Values estimated by a neural network for materials that may not exist (not simulated directly):

[ML-r²SCAN+U+rVV10 shifted to the HSE06 gap] K2OsBr4Cl2 [C2/m]: static refractive index n(0) = 2.04
[ML-r²SCAN shifted to the HSE06 gap] orthorhombic cesium erbium lithium selenide (CsEr2Li3Se5) [Cmcm, no. 63]: static refractive index n(0) = 2.29
[ML-r²SCAN shifted to the HSE06 gap] hexagonal lanthanum zinc nitride (LaZn3N3) [P63/mmc, no. 194]: static refractive index n(0) = 2.68
[ML-r²SCAN shifted to the HSE06 gap] orthorhombic Y3Hf2O4N3 [Imm2, no. 44]: static refractive index n(0) = 2.26
[ML-r²SCAN+rVV10 shifted to the HSE06 gap] monoclinic rubidium calcium cadmium chloride (RbCaCdCl5) [C2/c, no. 15]: static refractive index n(0) = 1.63
[ML-r²SCAN shifted to the HSE06 gap] monoclinic thallium lead zirconium oxide (Tl2Pb2ZrO5) [C2/m, no. 12]: static refractive index n(0) = 2.57
[ML-r²SCAN shifted to the HSE06 gap] tetragonal H2BaPa2O7 [I4/mmm, no. 139]: static refractive index n(0) = 1.93
[ML-r²SCAN shifted to the HSE06 gap] rhombohedral lanthanum aluminum sulfide (La9Al5S21) [R3, no. 146]: static refractive index n(0) = 2.45
[ML-r²SCAN+rVV10 shifted to the HSE06 gap] monoclinic Tl2TeI4Cl2 [C2/m, no. 12]: static refractive index n(0) = 2.66
[ML-r²SCAN shifted to the HSE06 gap] BaCuH3 [Cmc21]: static refractive index n(0) = 2.34
[ML-r²SCAN+U shifted to the HSE06 gap] cubic magnesium manganese oxide (Mg3MnO4) [Pm-3m, no. 221]: static refractive index n(0) = 1.79
[ML-r²SCAN+rVV10 shifted to the HSE06 gap] triclinic strontium lanthanum yttrium telluride (SrLaYTe4) [P-1, no. 2]: static refractive index n(0) = 2.70
[ML-r²SCAN shifted to the HSE06 gap] La2HfN2S2 [I4/mmm]: static refractive index n(0) = 2.73
[ML-r²SCAN+rVV10 shifted to the HSE06 gap] monoclinic thallium thulium telluride (Tl3Tm11Te18) [C2/m, no. 12]: static refractive index n(0) = 2.95
[ML-r²SCAN shifted to the HSE06 gap] Ba6Si2NH [Pm]: static refractive index n(0) = 3.50
[ML-r²SCAN+U shifted to the HSE06 gap] tetragonal cobalt nickel molybdenum fluoride (CoNiMoF7) [I41md, no. 109]: static refractive index n(0) = 1.594